Estimated by a model fitted to DFT

| Compound | Functional | Work of separation W_sep [J/m2] |
|---|---|---|
| monoclinic ZrS3(001)/cubic Rb2SnCl6(110) | surrogate r²SCAN+rVV10 | 0.18 |